1. Sc2HfTeO8 (#121): ML-r2SCAN and HSE06 total (electronic + ionic) dielectric constant 24
2. P63/mmc YSF(0001) on P-3m1 Co2AlSi2(0001): ML-r2SCAN+rVV10 (remark: this method failed a lab check) work of separation per unit area 0.9 J/m2
3. CuSCN (P63mc), O on S's site: an ML model of the study of a defect (r2SCAN, against HSE06's band edges) (remark: further charges may be stable) defect formation energy (DFE) with EF at the center of the band gap, under defect-favoring growth conditions 0.6 eV
4. Sc4(P2Te6)3 (#47): ML-HSE06+D3 estimated band gap 0.3 eV
5. Se72Ge15Te13 glass: ML-r2SCAN+D3 (remark: a learned potential made the glass) energy of formation per atom 0.0 eV atom⁻¹
6. SiBRh4 (Cmmm), B and Rh on each other's sites, charge: 0: ML-r2SCAN meta-GGA energy cost of swapping two nearby atoms 3.8 eV
7. Ca4SnSe2S3 (10-11) (#166): ML-r2SCAN meta-GGA surface energy σ 0.6 J/m2
8. GaAs0.75Sb0.25/In0.1875Al0.8125P on Al0.9375Ga0.0625As(001): ML-HSE06 with spin–orbit coupling (remark: this method failed a lab check) Ec(In0.1875Al0.8125P) - Ec(GaAs0.75Sb0.25) -0.2 eV
9. Mo2Cr3B4 (P21/c): ML-r2SCAN meta-GGA ħω_p 3.1 eV
10. TiO2-TeO2 glass (molar ratio 88:12): ML-r2SCAN with HSE06's shift (remark: a learned potential made the glass; this method failed a lab check) estimated Eg (Tauc) 3.8 eV
11. Sc3Se4 (C2/m): ML-r2SCAN+rVV10 shear modulus of elasticity 42 GPa
12. Ti4WZr (010) (#65): ML-r2SCAN meta-GGA r²SCAN adsorption energy of H -1.1 eV